{"compound": "Mn2AgHS3O13", "space_group": "C2", "method": "ML-HSE06 hybrid DFT", "predicted band gap [eV]": 3.3}
{"compound": "Sn2VF8", "space_group": "C2/m", "method": "ML-HSE06 hybrid DFT", "predicted band gap [eV]": 2.6}
{"compound": "tetragonal SnO2 (101) on top of tetragonal CuAlS2 (103)", "method": "ML-r2SCAN+rVV10", "remark": "this method failed a lab check", "work of separation [J/m²]": 1.7}
{"compound": "bilayer Ga2Te5", "method": "ML-r2SCAN+rVV10", "remark": "this method failed a lab check", "work of separation [J/m²]": 0.28}
{"compound": "Be2GeSiN4", "space_group": "P2_1", "method": "ML-r2SCAN meta-GGA", "mean lattice thermal conductivity with one isotope of each element at 300 K by the Boltzmann equation in r2SCAN [W/(m K)]": 85}
{"compound": "K2GdBr5", "space_group": "Amm2", "method": "ML-r2SCAN+D4", "predicted band gap [eV]": 3.1}
{"compound": "Rb3Zn2SiGeAs5", "space_group": "I-4", "system": "substitutional P on the Si site", "method": "ML-HSE06 hybrid DFT", "remark": "further charges may be stable", "transition level above valence band (+1/0) [eV]": 1.0}
{"compound": "Pn-3m Cu2O(111) on Immm CsS(011)", "method": "ML-r2SCAN+rVV10 with HSE06 band edges", "valence offset (film less substrate) [eV]": 0.3}
{"compound": "non-crystalline Ge33Se35Si9Te23", "method": "ML-HSE06 hybrid DFT", "remark": "a learned potential made the glass", "predicted gap without tail states [eV]": 1.7}
{"compound": "non-crystalline Si0.47La0.42Mg0.11O1.68", "method": "ML-r2SCAN meta-GGA", "remark": "a learned potential made the glass", "formation energy [eV/atom]": -3.3}
{"compound": "Ba3Ca10Ti4Ge3N18", "space_group": "P1", "method": "an ML model of an optimally tuned hybrid with spin-orbit coupling", "predicted band gap [eV]": 3.6}
{"compound": "PtIn2/O-terminated diamond (111) metal-semiconductor junction", "method": "ML-r2SCAN meta-GGA", "interface energy [J/m²]": -2.0}
{"compound": "NbC (100) contact to 1L WSi2N4", "method": "ML-r2SCAN+rVV10 with HSE06 band edges", "remark": "this method failed a lab check", "electron barrier [eV]": 0.5}
{"compound": "Tl3Co2Cl8", "space_group": "R-3m", "method": "ML-HSE06 hybrid DFT", "predicted band gap [eV]": 0.0}
{"compound": "VTe2 contact to 1L ZrS2", "method": "ML-r2SCAN+rVV10", "unrelaxed work of separation [J/m²]": 0.3}
{"compound": "non-crystalline As24S76", "method": "ML-HSE06 hybrid DFT", "remark": "a learned potential made the glass", "predicted gap without tail states [eV]": 2.9}
{"compound": "TaNbFeMoSb2", "space_group": "Pmm2", "method": "ML-r2SCAN meta-GGA", "shear modulus [GPa]": 85}
{"compound": "Rb3Pd7", "space_group": "Cmmm", "system": "(001) face", "method": "ML-r2SCAN meta-GGA", "work function [eV]": 2.0}
{"compound": "amorphous La78Ga22 oxide", "method": "ML-r2SCAN+rVV10", "remark": "a learned potential made the glass", "density [g/cm³]": 6.0}
{"compound": "Ac2Te4AuS", "space_group": "Cmcm", "method": "ML-r2SCAN meta-GGA", "predicted band gap [eV]": 0.0}
{"compound": "Al3Pr2PuS6", "space_group": "C2/m", "method": "ML-r2SCAN+rVV10", "mean electron effective mass [electron masses]": 10}
{"compound": "VRhSn", "space_group": "F-43m", "method": "ML-r2SCAN meta-GGA", "hole mass [m_e]": 1.1}
{"compound": "HfPdF6", "space_group": "R-3", "method": "ML-r2SCAN meta-GGA", "bulk modulus [GPa]": 15}
{"compound": "non-crystalline Ge17S77Se6", "method": "ML-r2SCAN+rVV10", "remark": "a learned potential made the glass", "density [g/cm³]": 2.5}